Surrogate-model predictions

{"compound": "I-43d Y2C3(100) on Pm-3m PrMg(100)", "method": "ML-r2SCAN+rVV10", "separation work [J m-2]": 2.07}
{"compound": "P4/mmm FePt(100) on Cmcm BaPd(111)", "method": "ML-r2SCAN+rVV10", "separation work [J m-2]": 2.37}
{"compound": "R-3 Ba2BiSbO6(11-20)/Pm-3m CsPbF3(110) interface", "method": "ML-r2SCAN+rVV10", "separation work [J m-2]": 0.64}
{"compound": "R-3m Bi3Se4(0001) on Pnma GeS(100)", "method": "ML-r2SCAN+rVV10", "remark": "this method failed a lab check: work of separation", "separation work [J m-2]": 0.28}
{"compound": "I4/mmm ZrAl3(001)/Im-3m Mo(110) interface", "method": "ML-r2SCAN+rVV10", "separation work [J m-2]": 4.28}
{"compound": "R-3c TeO3(01-12)/Pca2_1 ZrO2(100) interface", "method": "ML-r2SCAN+rVV10", "separation work [J m-2]": 2.6}
{"compound": "P6/mmm SrPd5(0001)/F-43m BeS(110) interface", "method": "ML-r2SCAN+rVV10", "remark": "this method failed a lab check: work of separation", "separation work [J m-2]": 1.42}
{"compound": "P-3c1 Mg4Ta2O9(0001) on C2/m Ga4GeO8(20-1)", "method": "ML-r2SCAN+rVV10", "separation work [J m-2]": 0.81}
{"compound": "P-3m1 Ni2In3(01-11)/Fm-3m TiC(100) interface", "method": "ML-r2SCAN+rVV10", "separation work [J m-2]": 2.37}
{"compound": "P42/mnm MnO2(100) on P4mm PbTiO3(100)", "method": "ML-r2SCAN+rVV10", "separation work [J m-2]": 1.31}
{"compound": "Im-3m Mo(100)/P6_3/mmc Sr(10-10) interface", "method": "ML-r2SCAN+rVV10", "separation work [J m-2]": 1.81}
{"compound": "Fm-3m ThP(100)/Fm-3m PbSe(110) interface", "method": "ML-r2SCAN+rVV10", "remark": "this method failed a lab check: work of separation", "separation work [J m-2]": 1.08}
{"compound": "Fm-3m PbTe(100)/Pn-3m Ag2O(110) interface", "method": "ML-r2SCAN+rVV10", "separation work [J m-2]": 1.12}
{"compound": "P42/nmc Nb4O5(100) on Fm-3m Ni(100)", "method": "ML-r2SCAN+rVV10", "separation work [J m-2]": 3.78}
{"compound": "P6_3/mmc Co(10-10)/Cmcm AgCuS(010) interface", "method": "ML-r2SCAN+rVV10", "remark": "this method failed a lab check: work of separation", "separation work [J m-2]": 2.2}
{"compound": "Ce(001)/Ta2C(0001) interface", "method": "ML-r2SCAN+rVV10", "remark": "this method has passed no lab check, and failed one on pairs that react", "ideal work of separation (W_sep) [J m-2]": 3.55}